Machine-learning estimates, not calculations

Formula	Space group	System	Method	Remark	Result
wurtzite ZnO	P6_3mc	complex of a F interstitial defect and an Al substitutional on Zn	ML-estimated HSE06	shallow levels aren't counted	transition level ε(+/0) measured from the VBM 0.07 eV
cubic diamond (C)	-	complex of a Cr interstitial defect and a vacancy	ML-estimated HSE06	-	complex binding energy (V(C)^- + Cr(i)^- ⇌ (V(C)–Cr(i))^2-, isolated defects minus complex) 7.87 eV
Sc2O3	Ia-3	Fe migration by the interstitial mechanism, bixbyite, charge +2	ML-predicted r²SCAN	-	migration barrier 1.49 eV
monoclinic ZrO2	P21/c	Sc on Zr's site next to interstitial Fe	ML-predicted HSE06	shallow levels aren't counted	transition level ε(2+/+) measured from the VBM 1.92 eV
monoclinic ordered Hf0.5Zr0.5O2	Pc	complex of a Hf vacancy and a Mn substitutional on Zr, ordered arrangement of the alloy atoms	surrogate HSE06	-	complex binding energy (Mn(Zr)^+ + V(Hf)^0 ⇌ (Mn(Zr)–V(Hf))^+, isolated defects minus complex) 0.73 eV
2H-MoS2	P6_3/mmc	complex of a native S interstitial and a Ti substitutional on Mo	surrogate HSE06	-	complex binding energy (Ti(Mo)^- + S(i)^+ ⇌ (Ti(Mo)–S(i))^0, isolated defects minus complex) 2.03 eV
monoclinic indium gallium zinc oxide InGaZnO4	P2/m	complex of a Mg substitutional on Ga and a Cd substitutional on In, ordered arrangement of the alloy atoms	estimated HSE06	-	complex binding energy (Fermi level at the valence band maximum, isolated defects minus complex) 0.21 eV
zinc-blende GaAs	-	complex of a Be interstitial defect and a K substitutional on Ga	surrogate HSE06	shallow levels aren't counted	transition level ε(+/0) measured from the VBM 0.02 eV
fluorite-type CaF2	Fm-3m	diffusion of interstitial Zr, q=+4	ML-HSE06	-	migration barrier 2.98 eV
cubic In2O3	-	complex of an I substitutional on O and a Ga substitutional on In	ML-HSE06	-	complex binding energy (neutral defects, isolated defects minus complex) 0.63 eV
baddeleyite-type HfO2	-	complex of a F substitutional on O and an As substitutional on O	ML-predicted HSE06	-	complex binding energy (As(O)^2+ + F(O)^+ ⇌ (As(O)–F(O))^3+, isolated defects minus complex) -0.09 eV
wurtzite GaN	P63mc	Mo on Ga's site next to interstitial Li	estimated HSE06	-	complex binding energy (Mo(Ga)^0 + Li(i)^+ + e⁻ ⇌ (Mo(Ga)–Li(i))^0, isolated defects minus complex) 0.41 eV
TiO2	I41/amd	As migration by the interstitial mechanism, anatase, charge +1	estimated HSE06	-	migration barrier 1.12 eV
Cu2O	Pn-3m	Ti on Cu's site next to interstitial Ni	ML-estimated HSE06	shallow levels aren't counted	acceptor ionization energy (0/-) 1.97 eV
wurtzite AlN	-	complex of a Mn substitutional on Al and a Fe substitutional on Al	ML-HSE06	-	complex binding energy (Fe(Al)^0 + Mn(Al)^- ⇌ (Fe(Al)–Mn(Al))^-, isolated defects minus complex) 0.29 eV
2H-WSe2	P6_3/mmc	complex of a K interstitial defect and a Ge substitutional on W	ML-predicted HSE06	-	complex binding energy (neutral defects, isolated defects minus complex) 1.53 eV